Estimates from a network trained on simulations for possibly hypothetical materials (not calculations).

Crystal  Symmetry  Method  Bulk resistivity at room temperature [micro-ohm cm]
La₈C₃N  P6₃mc  ML-GGA-PBEsol  178
Y₃Pt₄In₂  C2/m  ML-r²SCAN  40.4
Ti2ZnC  P63/mmc  ML-r²SCAN  30.4
ScMg2Au3  P4/mmm  ML-r²SCAN  13.4
Y₂Sc₃Si₁₀Ru₁₀  P6̄2m  ML-r²SCAN  59
Sc3OsCu2  P-3m1  ML-r²SCAN  22.5
Mg2Al2In  P4/mbm  ML-r²SCAN  9.9
Ti₂AuC MAX phase  -  ML-r²SCAN  33.3
Li₂PdIn  Cmmm  ML-PBEsol with spin–orbit coupling  10.4
Bi₅Sn₃O  P6₃/mcm  ML-r²SCAN  106
Pd3GeS2  P63/mmc  ML-r²SCAN  55
C₂₉H₄  Pmmm  ML-r²SCAN  8.0
LiCuSb  F-43m  ML-r²SCAN  8.1
Sr₁₀MgIn₈Hg₂  R3c  ML-r²SCAN  113
LaScGe2  Cmcm  ML-PBEsol with spin–orbit coupling  56
Cu3Sc2Sb  P63/mmc  ML-r²SCAN  50
NiPd₃AlGe₃  Pm  ML-PBEsol with spin–orbit coupling  21.9
MgHf₃O₄  P2/m  ML-r²SCAN  43.5
InPd₂Te₄  R3̄m  ML-PBEsol with spin–orbit coupling  46
Ni₆Zn₅Ir  P2/m  ML-GGA-PBEsol  12.2
ZrCuSiAs  P4/nmm  ML-r²SCAN  17.0
BaThCu₄  P6/mmm  ML-r²SCAN  34.6
AlC₂N  R3̄m  ML-r²SCAN  22.8
Y₂CoC₂  I4/mmm  ML-r²SCAN  40.0